Approximate values from a learned model for materials that may not exist (not first-principles results):

Task: estimate the ML-PBEsol result for orthorhombic Ti4MgN2 in Cmcm.
Answer: bulk modulus 156 GPa

Q: What does ML-r²SCAN+rVV10 give for the (3-2-11) trigonal AlPO7NH3Se surface in P3?
A: The surface energy σ is 0.70 J/m2.

Task: estimate the ML-r2SCAN result for Lu3V on amorphous Al2O3 (remark: a learned potential made the glass; this method failed a lab check).
Answer: eWF 3.37 eV

Q: What does ML-r²SCAN+rVV10 give for the (10-14) trigonal Dy2O2CN2 surface in P-3m1?
A: The surface energy σ is 1.03 J/m2.

Task: estimate the ML-DD-RSH-CAM result for a V_Te center in cubic TaAg3Te4 in P-43m (remark: further charges may be stable).
Answer: (+1/0) thermodynamic transition level above the valence band edge 0.32 eV

Task: estimate the ML-r2SCAN result for the Bi_Ca + Ca_Bi antisite pair in monoclinic BiCaO3 in P2_1/c (charge: 0).
Answer: defect formation energy E_form of a closely spaced antisite pair 0.44 eV

Task: estimate the ML-r²SCAN+rVV10 with HSE06 band edges result for Cr(110) on CaO(001) (rock salt structure).
Answer: n-type Schottky barrier height 2.04 eV

Task: estimate the ML-r2SCAN result for zirconium tantalum oxide glass (Ta/(Zr+Ta) = 0.5) (remark: a learned potential made the glass).
Answer: ε(0) 21.3

Task: estimate the ML-r²SCAN+rVV10 result for monoclinic MnSb2Te4 in C2/m.
Answer: bulk modulus 27.9 GPa

Task: estimate the ML-HSE06 result for triclinic Cu2LiNaH6 in P-1.
Answer: estimated electronic band gap 2.18 eV

Q: What does ML-r²SCAN+rVV10 give for Te-Sb-Se glass (29 at.% Sb and 23 at.% Se, balance Te) (remark: a learned potential made the glass)?
A: The ρ is 5.65 g cm⁻³.

Task: estimate the ML-r²SCAN+rVV10 result for Li2TlCa4InO8 in P2.
Answer: formation energy from the elements -2.47 eV/atom